Estimates, from a fitted model

For each compound: ML-estimated band gap [eV]; ML-estimated rigidity modulus [GPa]; ML-estimated thermal conductivity [W/(m K)]; ML-estimated enthalpy of formation from the elements [eV/atom]
N1.4B0.6: 4.42, 30.3, 25.0, -0.24
Sn5Mg(Ga2Se5)3: 1.72, 17.0, 0.73, -0.63
C0.25Si0.75S2: 3.71, 7.3, 3.73, -0.52
CaCd5Sb4: 0.23, 16.4, 1.14, -0.30
Sr0.25Ca0.75CO3: 6.75, 32.2, 1.49, -2.51
Na0.5Ag0.5Lu7Se11: 2.08, 25.1, 1.36, -1.88
orthorhombic TiNO [Pmmn]: 1.62, 92, 7.6, -2.16
trigonal CuS2O [P3m1]: 2.31, 16.9, 2.32, -0.41
tetragonal LiSnAsO4 [P-42_1m]: 3.93, 26.8, 2.18, -1.86
Ge3Ru1.94Cu0.06: 0.43, 90, 4.45, -0.31
monoclinic HfSb2H18C6O2F4 [P2_1/c]: 3.75, 5.2, 1.42, -0.67
Nd3Ge2S8Br: 2.59, 24.6, 0.93, -1.57
GdMnAs0.97P0.03O: 1.00, 39.6, 4.33, -2.04
cubic Cs2AgBiBr5.75F0.25 [Fm-3m]: 2.20, 8.9, 0.331, -1.29
GeC4H8Mo2N6O5: 3.33, 11.0, 3.07, -0.59
Cs2Ge0.92Ti0.08Br6: 2.01, 5.8, 0.467, -1.39
Li0.05Tl0.95BiP2S6: 1.84, 13.9, 0.73, -0.41
KFeNiO3: 1.87, 31.2, 4.80, -1.60
Mg2AgBCl2O3: 4.52, 19.2, 2.01, -2.27
Mg0.67Ba0.33O: 5.65, 65, 4.35, -3.02
LaSeI [P4/nmm]: 2.87, 17.6, 0.98, -2.07
orthorhombic CsLaSiS4 [P2_12_12_1]: 4.01, 13.7, 0.86, -1.74
LiCa2Co2N3 [C2/c]: 0.64, 46.8, 5.5, -0.69
K10Mg4Ge4S17: 3.33, 11.4, 1.23, -1.29